Surrogate-model predictions

I4/mcm Ta2B(211)/P-3m1 PtSe2(0001) by ML-r2SCAN+rVV10 → separation work 1.91 J/m2
R3m ZrCl2(0001)/P-6m2 GaSe(0001) by ML-r2SCAN+rVV10 → separation work 0.24 J/m2